These calculated values have been blurred a little, so none is exact

Task: estimate the approximate HSE06 result for the Si_La–Al_La pair in hexagonal La₂O₃.
Answer: complex binding energy ((Al_La-Si_La)•• from Al_La• + Si_La•, > 0 is attractive) -0.34 eV

Task: estimate the approximate HSE06 result for the Hᵢ–Sr_La pair in rhombohedral perovskite LaAlO₃.
Answer: complex binding energy ((Sr_La-Hᵢ)× from Sr_La′ + Hᵢ•, > 0 is attractive) 0.27 eV

Q: What does approximate HSE06 give for the Naᵢ–C_O pair in α-quartz SiO₂?
A: The complex binding energy ((C_O-Naᵢ)× from C_O′ + Naᵢ•, > 0 is attractive) is 1.66 eV.

Task: estimate the approximate HSE06 result for the Ti_Hf–C_O pair in o-HfO₂ (Pca2₁).
Answer: complex binding energy (E_F at the CBM, > 0 is attractive) -1.07 eV